Surrogate-model predictions

monoclinic hafnium oxide, O-Mn pair (Oᵢ–Mn_Hf)
functional: ML-HSE06 hybrid DFT
binding energy (positive if they attract) (Mn_Hf(-1) + O_i(-2) → Mn_Hf–O_i(-3)): 0.16 eV